Machine-learning estimates, not calculations

estimated HSE06 predicts that the nearest-neighbour configuration of one Li atom in an interstitial position and the Mo_Ga substitutional defect in monoclinic Ga2O3 has a binding energy with pair and constituents neutral of 0.08 eV.
estimated HSE06 gives the nearest-neighbour configuration of one N atom in an interstitial position and the Na-on-Si substitution in SiGe, ordered as zinc blende (the real alloy is random) (remark: shallow levels aren't counted) a 0/-1 ionization level above the VBM of 0.41 eV.
ML-HSE06 gives a vacancy on the O sublattice with the K_i defect as its nearest neighbour in α-quartz SiO2 an energy gain upon v_O(0) + K_i(+1) → v_O–K_i(+1) of 0.15 eV.
estimated HSE06 gives the Li_Al-V_La pair in rhombohedral LaAlO3 a binding energy for Li_Al(0) + v_La(-1) → Li_Al–v_La(-1) of 1.29 eV.
ML-predicted HSE06 gives a Ta_Hf substitution next to an extra, interstitial Cu atom in HfO2 [Pca21] a binding energy (positive if they attract) (Ta_Hf(+1) + Cu_i(+3) → Ta_Hf–Cu_i(+4)) of -0.16 eV.
ML-HSE06 predicts that Cl on C's site next to a vacancy of Si in 3C-SiC has a complex binding energy for total charge +1 of 4.91 eV.
ML-predicted HSE06 predicts that the Ni interstitial and one B atom in place of a host Ga atom side by side in alpha-GaN (remark: shallow levels aren't counted) has a transition level above valence band (+1/0) of 1.93 eV.
ML-HSE06 gives the Zn-on-Si substitution immediately neighbouring an interstitial Fe atom in silicon a defect-pair binding energy for Zn_Si(0) + Fe_i(+1) → Zn_Si–Fe_i(+1) of 1.14 eV.